# Neural-network predictions for materials that may not exist

* Fm-3m Cu(111) on P-6m2 MoP(10-11): ML-r2SCAN+rVV10 (remark: this method failed a lab check) work of separation 3.2 J m⁻²
* rhombohedral InGaZnO4 (11-20) with an orthorhombic SrSnO3 (001) overlayer: ML-r2SCAN+rVV10 (remark: this method failed a lab check) work of separation 1.7 J m⁻²
* tetragonal Ta4N5 (001) with a hexagonal Sr (10-11) overlayer: ML-r2SCAN+rVV10 (remark: this method failed a lab check) work of separation 1.5 J m⁻²
* tetragonal SnO2 (110) with a cubic SrF2 (111) overlayer: ML-r2SCAN+rVV10 (remark: this method failed a lab check) work of separation 1.1 J m⁻²
* hexagonal InGaO3 (11-20) with an orthorhombic Bi2SiO5 (100) overlayer: ML-r2SCAN+rVV10 (remark: this method failed a lab check) work of separation 1.8 J m⁻²
* Im-3m Cs(110) on R-3m Bi2Te3(0001): ML-r2SCAN+rVV10 (remark: this method failed a lab check) work of separation 0.7 J m⁻²
* SiC (110) [F-43m] with a tetragonal ZrS (001) overlayer: ML-r2SCAN+rVV10 (remark: this method failed a lab check) work of separation 1.6 J m⁻²
* monoclinic BiO2 (100) with a SiO2 (101) [P41212] overlayer: ML-r2SCAN+rVV10 (remark: this method failed a lab check) work of separation 1.2 J m⁻²
* Fm-3m Ir(111) on R-3 MgPSe3(0001): ML-r2SCAN+rVV10 (remark: this method failed a lab check) work of separation 1.3 J m⁻²
* monoclinic As2Se3 (010) with a rhombohedral RbDyO2 (10-14) overlayer: ML-r2SCAN+rVV10 (remark: this method failed a lab check) work of separation 0.4 J m⁻²
* Ba2CdN2 (110) [I4/mmm] with a hexagonal SrPd5 (10-10) overlayer: ML-r2SCAN+rVV10 (remark: this method failed a lab check) work of separation 2.0 J m⁻²
* trigonal AgScSe2 (10-10) with an orthorhombic Ni2Si (001) overlayer, lattice match 2: ML-r2SCAN+rVV10 (remark: this method failed a lab check) work of separation 1.7 J m⁻²